# A fitted model's guesses for possibly hypothetical materials (not calculations)

Calculations on Ge2SiS6 (P42/m) with ML-HSE06 hybrid DFT yield an estimated energy gap of 3.05 eV.

Calculations on K₉Co₂S₇ (P2₁3, cubic) with ML-HSE06 hybrid DFT yield an estimated energy gap of 2.67 eV.

With ML-HSE06 hybrid DFT, we obtain for CsPSeS2 (Immm) an estimated energy gap of 2.51 eV.

With ML-GW (G0W0 from r2SCAN), we obtain for Sr2TiTeO6 (C2/m) an estimated energy gap of 2.83 eV.

Calculations on Cs₃LiGeO₄ (Pbca, orthorhombic) with ML-HSE06 hybrid DFT yield an estimated energy gap of 5.04 eV.

Calculations on Hf8O13Se3 (P1) with ML-HSE06 hybrid DFT yield an estimated energy gap of 3.07 eV.

Calculations on NiTiTe₄ (P2₁/m, monoclinic) with ML-HSE06 hybrid DFT yield an estimated energy gap of 0.00 eV.

Calculations on RaTaF₇ (P2₁/m, monoclinic) with ML-HSE06 hybrid DFT yield an estimated energy gap of 7.91 eV.

With ML-HSE06 hybrid DFT, we obtain for Mg₇Ga₂O₁₀ (P1̄, triclinic) an estimated energy gap of 5.34 eV.

With ML-HSE06 hybrid DFT, we obtain for NiLaBiO (P4/nmm, tetragonal) an estimated energy gap of 0.00 eV.

Calculations on TlAgHgSe₃ (Cm, monoclinic) with ML-HSE06 hybrid DFT yield an estimated energy gap of 0.00 eV.

Calculations on CuZr₂N₃ (R3m, rhombohedral) with ML-HSE06 hybrid DFT yield an estimated energy gap of 2.15 eV.

With ML-DD-r2SCANH with spin-orbit coupling, we obtain for Sn₂SeS₃ (P1̄, triclinic) an estimated energy gap of 1.95 eV.

Calculations on TlIn2P3S12 (C2) with ML-HSE06 hybrid DFT yield an estimated energy gap of 2.54 eV.

Calculations on B₃AsH₄C₅O₁₀ (P2₁, monoclinic) with ML-GW (G0W0 from HSE06) yield an estimated energy gap of 7.29 eV.

With ML-HSE06 hybrid DFT, we obtain for UMn₄P₂ (P4₂/mnm, tetragonal) an estimated energy gap of 0.00 eV.